Surrogate-model predictions

When Ba2PbO4(001) deposited on Cu2CdGeTe4(001) is calculated with ML-predicted r²SCAN+rVV10, the work of separation per unit area is 0.76 J/m^2. When Pm-3m ScPt3(110) on F-43m GaAs(110) is calculated with ML-predicted r²SCAN+rVV10 (remark: this method failed a lab check: work of separation), the work of separation per unit area is 2.69 J/m^2. When Fm-3m NbN(100) on Fm-3m Au(111) is calculated with ML-predicted r²SCAN+rVV10, the work of separation per unit area is 1.73 J/m^2. When MoSi2(101) deposited on InS(010) is calculated with ML-predicted r²SCAN+rVV10 (remark: this method failed a lab check: work of separation), the work of separation per unit area is 1.79 J/m^2. We ran ML-predicted r²SCAN+rVV10 on TaB(111) deposited on MnTe(0001) (remark: this method failed a lab check: work of separation) and found that its work of separation per unit area is 1.43 J/m^2. When Nb(110) in contact with MgB2(10−11) is calculated with ML-predicted r²SCAN+rVV10 (remark: this method has passed no lab check, and failed one on pairs that react), the interface separation energy is 3.74 J/m^2. We ran ML-predicted r²SCAN+rVV10 on Ta2Si(112) deposited on NbGe2(0001) and found that its work of separation per unit area is 3.82 J/m^2. We ran ML-predicted r²SCAN+rVV10 on Cmcm CrB(111) on Immm Na2PtO2(011) (remark: this method failed a lab check: work of separation) and found that its work of separation per unit area is 0.81 J/m^2. We ran ML-predicted r²SCAN+rVV10 on Fm-3m Pt(100) on Pmmn RuB2(001) and found that its work of separation per unit area is 4.93 J/m^2. We ran ML-predicted r²SCAN+rVV10 on As(0001) deposited on ScPt3(111) and found that its work of separation per unit area is 1.86 J/m^2. We ran ML-predicted r²SCAN+rVV10 on RbBr(100) deposited on SrF2(110) and found that its work of separation per unit area is 0.27 J/m^2. We ran ML-predicted r²SCAN+rVV10 on Mo5Si3(101) deposited on Hf2Te(100) and found that its work of separation per unit area is 2.75 J/m^2. When ZrRu(111) deposited on TiO2(112) [I41/amd] is calculated with ML-predicted r²SCAN+rVV10 (remark: this method failed a lab check: work of separation), the work of separation per unit area is 2.35 J/m^2. We ran ML-predicted r²SCAN+rVV10 on MgPd(100) deposited on RbAlF4(001) (remark: this method failed a lab check: work of separation) and found that its work of separation per unit area is 0.21 J/m^2. When Ni(111) in contact with N-terminated tungsten carbide-type TaN(0001) is calculated with ML-predicted r²SCAN+rVV10 (remark: this method has passed no lab check, and failed one on pairs that react), the interface separation energy is 3.66 J/m^2. We ran ML-predicted r²SCAN+rVV10 on Ag(111) deposited on LaPt2(111) and found that its work of separation per unit area is 2.43 J/m^2. When Sc5Ge3(0001) deposited on Ta2Ni(211) is calculated with ML-predicted r²SCAN+rVV10, the work of separation per unit area is 3.54 J/m^2. We ran ML-predicted r²SCAN+rVV10 on NbIr3(110) deposited on YSi(111) and found that its work of separation per unit area is 4.24 J/m^2. When LaZn(110) deposited on Pd3Te2(010) is calculated with ML-predicted r²SCAN+rVV10, the work of separation per unit area is 2.34 J/m^2. We ran ML-predicted r²SCAN+rVV10 on W(110) in contact with W5Si3(101) (remark: this method has passed no lab check, and failed one on pairs that react) and found that its interface separation energy is 4.97 J/m^2. When tetragonal BaTiO3(100) deposited on ZnAl2Se4(100) is calculated with ML-predicted r²SCAN+rVV10, the work of separation per unit area is 0.42 J/m^2. We ran ML-predicted r²SCAN+rVV10 on LiPb(11-20) deposited on ZrTe5(010) and found that its work of separation per unit area is 0.5 J/m^2. When AuSn(10-11) deposited on Mo(110) is calculated with ML-predicted r²SCAN+rVV10, the work of separation per unit area is 2.99 J/m^2. When CaTi2O4(001) deposited on Na(111) is calculated with ML-predicted r²SCAN+rVV10, the work of separation per unit area is 0.65 J/m^2. We ran ML-predicted r²SCAN+rVV10 on ZrW2(110) deposited on Ta(110) and found that its work of separation per unit area is 4.93 J/m^2. We ran ML-predicted r²SCAN+rVV10 on Y4C5(100) deposited on NiAs(10-11) and found that its work of separation per unit area is 2.2 J/m^2. We ran ML-predicted r²SCAN+rVV10 on Ta2B(101) deposited on YScO3(001) (remark: this method failed a lab check: work of separation) and found that its work of separation per unit area is 2.48 J/m^2. We ran ML-predicted r²SCAN+rVV10 on Al(110) deposited on Ca(111) and found that its work of separation per unit area is 1.66 J/m^2. We ran ML-predicted r²SCAN+rVV10 on VN(100) deposited on Ag2F(10-10) and found that its work of separation per unit area is 1.81 J/m^2. We ran ML-predicted r²SCAN+rVV10 on Pnma Ir3Si4(100) on Fd-3m YRh2(100) and found that its work of separation per unit area is 4.14 J/m^2. We ran ML-predicted r²SCAN+rVV10 on CsN3(100) deposited on CaF2(111) and found that its work of separation per unit area is 0.35 J/m^2. When Ga(111) deposited on ZrN(100) is calculated with ML-predicted r²SCAN+rVV10, the work of separation per unit area is 1.57 J/m^2.